Machine-learning estimates for possibly hypothetical materials.

1. monoclinic Ag4Ge2S7Sr in Cc, no. 9: ML-hybrid DFT (HSE06) predicted bandgap 2.02 eV
2. (001)-oriented orthorhombic BiClMnN2 surface in Pnma, no. 62: ML-DFT (r2SCAN) ionization potential (IP) 4.97 eV